Every entry in this file is a machine-learned estimate of what the listed functional would return, not a calculated or measured result. Some random noise has been added.

Within the estimated HSE06 approximation, the binding energy (positive if they attract) (between neutral defects) for a niobium atom occupying a boron lattice site neighboring a tantalum atom occupying a boron lattice site (Nb_B–Ta_B) in hexagonal BN takes the value 1.6 eV.
The entry for the Nb_Ge–H_i complex in zincblende SiGe (long-range-ordered alloy) records the estimated HSE06 binding energy (positive if they attract) (between neutral defects) as 1.83 eV.
Question: For the Se2P2V complex in α-Ge (remark: all defects neutral), what is the overall binding energy in estimated HSE06? Answer: 7.3 eV.
[estimated r2SCAN] The relaxed separation work for Al(111) on Li<sub>2</sub>O(111) with an amount of Cl equivalent to 0.44 ML trapped beneath the film (remark: not checked against measurements) is 0.2 J m⁻².
Based on estimated HSE06, the binding energy (positive if they attract) (between neutral defects) for a Si–Pt defect pair (Si_N–Pt_i) in wurtzite AlN (No. 186) is estimated at 6.3 eV.
This section concerns the nearest-neighbour pair of a single Mn adatom and the O adatom in 1L-MoTe<sub>2</sub> (remark: all defects neutral), whose binding energy in estimated HSE06 is about 0.5 eV.
Next is an interstitial Cu atom at the NbCo<sub>2</sub>Ga/Si(100) interface (remark: an idealized interface), where estimated r2SCAN puts the interfacial segregation energy at -1.6 eV.
Note that the estimated r2SCAN film-substrate work of separation (including relaxation, with the impurity remaining on the surface where it is more stable) for Ag(111) on NiSi<sub>2</sub>(111) with a sheet density of 4.0e14 S atoms per cm² between them (remark: not checked against measurements) is about 0.7 J m⁻².
If you need the interface segregation energy for the ErAs/Si(100) heterointerface hosting the Zn_Si substitutional defect (remark: an idealized interface), estimated r2SCAN gives -2.2 eV.
System: CuAu(101) on WO<sub>3</sub>(001) with Mg at a coverage of 0.88 ML where the two meet (remark: not checked against measurements); functional: estimated r2SCAN; interfacial work of separation: 2.3 J m⁻².
In this work, the relaxed interfacial work of separation for Al-ended Nb<sub>2</sub>AlC(0001) coated with Au(001), with S at a coverage of 1/3 ML at the boundary (remark: this method has passed no lab check, and failed one on pairs that react) at the estimated r²SCAN+rVV10 level is 1.9 J m⁻².
The estimated HSE06 prediction for the incremental interstitial binding energy of a vacancy decorated with three Mg on adjacent substitutional sites in Si-I with an interstitial C atom attached (remark: all defects neutral) is 2.86 eV.
The predicted pairing energy for neutral pair from neutral constituents (isolated defects minus complex) for the hafnium–hydrogen complex (Hf_Zn–H_Se) in zincblende ZnSe (F4̄3m, cubic), using estimated HSE06, is about 1.8 eV.
